Rough figures, taken from calculations and perturbed at random.

As for interstitial Ga in beta-Ga2O3 (C2/m), the (1+/3+) defect level above the top of the valence band with approximate HSE comes out at about 3.43 eV.
Note that the approximate r²SCAN association energy for (Si_Zr-F_i)[1+] formed from Si_Zr[1+] + F_i[0] (positive if bound) for the (F_i + Si_Zr) complex in monoclinic zirconium dioxide (remark: Si_Zr–F_i(+1) can rearrange into a lower defect; Si_Zr–F_i can rearrange into a lower defect; the host may rearrange around Si_Zr–F_i(+1); the host may rearrange around F_i(0); F_i can rearrange into a lower defect) is 0.22 eV.
Here the segregation energy from bulk AlAs for Zn substituting for Al or Ga at the AlAs/GaAs(001) interface (0.78×10¹⁴ atoms/cm²) is given by approximate r²SCAN as about -0.20 eV.
Within approximate r²SCAN, the (0/1+) defect level above the top of the valence band for the (Zr_Al + F_O) complex in alpha-aluminum oxide comes to 5.30 eV.
In approximate r²SCAN, the (0/1+) defect level above the top of the valence band associated with the (Ge_Si + Be_Si) complex in 4H-silicon carbide (P63mc) (remark: Be_Si–Ge_Si(+1) may not be converged; at or just beyond a band edge in HSE06) is -0.2 eV.
In this work, the activation energy of the diffusion coefficient for W-vacancy-assisted migration of W-site Mn in tungsten at the approximate r²SCAN level is about 5.26 eV.
If you need the migration barrier ΔEm in all three dimensions (upper limit) for diffusion of interstitial Ag in tetragonal titania (P42/mnm, rutile, singly positive), approximate r²SCAN gives about 1.16 eV.
Next is Ag-vacancy-assisted migration of Ag-site Sn in elemental silver, where approximate r²SCAN puts the barrier to long-range migration in three dimensions at 1.16 eV.
Note on Mo-vacancy-assisted migration of Mo-site Zr in molybdenum: activation energy of the diffusion coefficient with approximate r²SCAN is about 4.52 eV.
At the approximate r2SCAN (Ansatz, on a learned potential's structure, grain ang: 14, mesh ang: 32) level, the E_seg per defect for a (10-11) Ru GB with O solute in interstitial void 2 is -1.61 eV.
Question: For a (11-22) Ru GB with C solute in interstitial void 1, what is the E_seg per defect in approximate LDA (Quantum ESPRESSO, on a learned potential's structure)? Answer: about -1.0 eV.
